Formula & Space group & Case & Theory & Remark & Result \\
\hline
(310) Pt7Zr3 surface & C2/m & - & ML-DFT-r2SCAN & - & surface energy 1.97 J/m2 \\
(11-20) TaPtN2 surface & P6_3/mmc & - & ML-DFT-PBEsol & - & surface energy 1.85 J/m2 \\
Am2MgTcO6 & P21/c & Tc and Mg on each other's sites, charge: 0 & ML-DFT-r2SCAN & - & energy to exchange two nearby atoms 1.12 eV \\
a-Si0.68Nb0.21Al0.11O2.05 & - & - & ML-DFT-r2SCAN & a learned potential made the glass & static dielectric constant 5.66 \\
amorphous germanium silicon oxynitride (Si/(Ge+Si) = 0.4, N/(N+O) = 0.16) & - & - & ML-r2SCAN with HSE06's shift & a learned potential made the glass; this method failed a lab check & predicted Tauc gap 4.44 eV \\
Tl5P3S3 & Pmm2 & P on S's site & ML-r2SCAN with HSE06 band edges & further charges may be stable & transition level above valence band (0/-1) 0.28 eV \\
W2Cu2Mg5I2O11 & R3 & - & ML-DFT-r2SCAN & without LO-TO splitting & highest zone-center phonon frequency 827 cm-1 \\
AgYO2 & R3m & - & ML-r2SCAN+rVV10 & - & shear modulus 25.4 GPa \\